Surrogate-model predictions

{"compound": "Ni(001)/Sr2TiO4(001) stack", "method": "surrogate r2SCAN+rVV10", "remark": "this method failed a lab check: a work of adhesion's change between two substrates", "work of separation [J/m²]": 1.2}
{"compound": "P4_2/mnm TaO2(110)/Im-3m Ta(110)", "method": "surrogate r2SCAN+rVV10", "work of separation [J/m²]": 2.9}
{"compound": "F-43m GaAs(110) on Fd-3m CoAl2O4(110)", "method": "surrogate r2SCAN+rVV10", "work of separation [J/m²]": 1.3}
{"compound": "P6_3/mmc Nb2AlC(0001)/Cccm SrGa2Te4(010)", "method": "surrogate r2SCAN+rVV10", "remark": "this method failed a lab check: work of separation", "work of separation [J/m²]": 1.5}
{"compound": "I-42d CuAlS2(110)/Pm-3m BaSnO3(110)", "method": "surrogate r2SCAN+rVV10", "work of separation [J/m²]": 1.6}
{"compound": "Ru(0001)/MoB(110) stack", "method": "surrogate r2SCAN+rVV10", "remark": "this method has passed no lab check, and failed one on pairs that react", "work of separation [J/m²]": 4.7}
{"compound": "P2_1/c Pd7Se2(001)/Pa-3 PdAs2(100)", "method": "surrogate r2SCAN+rVV10", "work of separation [J/m²]": 2}
{"compound": "Al(001) on SnO2(101) (rutile structure)", "method": "surrogate r2SCAN+rVV10", "remark": "this method failed a lab check: a work of adhesion's change between two substrates", "work of separation [J/m²]": 2.8}
{"compound": "P4/nmm HfSiS(001)/Pnma HfSi(110)", "method": "surrogate r2SCAN+rVV10", "work of separation [J/m²]": 1}
{"compound": "Pm-3m Fe4N(111)/Pnma BaCO3(001)", "method": "surrogate r2SCAN+rVV10", "remark": "this method failed a lab check: work of separation", "work of separation [J/m²]": 0.5}
{"compound": "I4/mmm RbAgO(110) on R-3m RbLaSe2(11-20)", "method": "surrogate r2SCAN+rVV10", "work of separation [J/m²]": 0.5}
{"compound": "Pbcn W2C(010)/P4_2/nmc HfO2(100)", "method": "surrogate r2SCAN+rVV10", "remark": "this method failed a lab check: work of separation", "work of separation [J/m²]": 2.5}
{"compound": "La(111)/diamond-type C(111) stack", "method": "surrogate r2SCAN+rVV10", "remark": "this method failed its lab check", "work of separation [J/m²]": 1.8}
{"compound": "Pa-3 SrN2O6(110)/P-43m Cu3TaSe4(110)", "method": "surrogate r2SCAN+rVV10", "work of separation [J/m²]": 0.6}
{"compound": "Pmmn Ag3Sn(021)/P4_2/mnm RuO2(100)", "method": "surrogate r2SCAN+rVV10", "work of separation [J/m²]": 1.2}
{"compound": "Pm-3n W(111)/P4_2/nmc ZrO2(101)", "method": "surrogate r2SCAN+rVV10", "remark": "this method failed a lab check: work of separation", "work of separation [J/m²]": 2.8}
{"compound": "R-3 NaBiO3(0001)/P-3m1 La2O2Se(0001)", "method": "surrogate r2SCAN+rVV10", "work of separation [J/m²]": 0.6}
{"compound": "P63/mmc Tm(0001) on Pnma SrGd2O4(100)", "method": "surrogate r2SCAN+rVV10", "remark": "this method failed a lab check: work of separation", "work of separation [J/m²]": 1.8}
{"compound": "I4_1/a CaMoO4(001)/Pna2_1 CdP2(100)", "method": "surrogate r2SCAN+rVV10", "work of separation [J/m²]": 0.6}
{"compound": "Fm-3m SrSe(100)/4H SiC(0001)A", "method": "surrogate r2SCAN+rVV10", "work of separation [J/m²]": 0.9}
{"compound": "Fm-3m Ni(100)/I4/mcm Cr5B3(112)", "method": "surrogate r2SCAN+rVV10", "work of separation [J/m²]": 4.6}
{"compound": "I4/mmm Y2BiO2(101)/R-3m Bi2Te2Se(0001)", "method": "surrogate r2SCAN+rVV10", "remark": "this method failed a lab check: work of separation", "work of separation [J/m²]": 0.7}
{"compound": "P42/mnm ZnF2(101) on P21212 As2SO6(001)", "method": "surrogate r2SCAN+rVV10", "work of separation [J/m²]": 0.6}
{"compound": "I4/mmm TiGa3(112) on I-42d CdGeAs2(100)", "method": "surrogate r2SCAN+rVV10", "remark": "this method failed a lab check: work of separation", "work of separation [J/m²]": 1.3}